Estimates only: a machine-learned model predicted what each named method would give, and no value below is a calculation or measurement. Some random noise has been added.

Q: What is the ML-predicted HSE06 binding energy (positive if they attract) (between neutral defects) for a defect pair of vanadium in an interstitial position and a substitutional manganese impurity at the silicon site in zincblende SiGe (long-range-ordered alloy)? A: about 2.8 eV.
Note that the ML-predicted HSE06 Eb (isolated defects minus complex) for neutral pair from neutral constituents for a defect pair of an O interstitial defect and a Sb dopant on a Si site in zinc-blende Si0.5Ge0.5 (compositionally ordered alloy) is 0.6 eV.
Using ML-predicted HSE06, we find that the trapping energy (energy released when the neutral cluster binds one more neutral interstitial) for the defect in diamond-cubic Ge (Fd-3m) made by adding a single hydrogen interstitial to a vacant site bordered by two Sb in substitutional positions is about 1.98 eV.
For Ge containing zinc at an interstitial site attached to the dopant-decorated vacancy SnV, the interstitial detachment energy (cost of moving the added interstitial far from the cluster, all species neutral) at the ML-predicted HSE06 level of theory is about 4.3 eV.
At the ML-predicted HSE06 level, the total neutral-cluster binding energy for a vacant site bordered by two Al and two C in substitutional positions in diamond-cubic Ge (#227) is 1.22 eV.
If ML-predicted HSE06 is used for the Ti–Ba complex ($\mathrm{Ti_{i}}$–$\mathrm{Ba_{Ge}}$) in α-Ge, the resulting binding energy (positive if they attract) (between neutral defects) is 2.3 eV.
Within the ML-predicted HSE06 approximation, the pairing energy (neutral pair from neutral constituents, positive if bound) for the complex formed by nitrogen incorporated on the germanium sublattice and ruthenium incorporated on the germanium sublattice (NGe–RuGe) in zinc blende Si0.5Ge0.5 (ordered alloy) takes the value 1.4 eV.
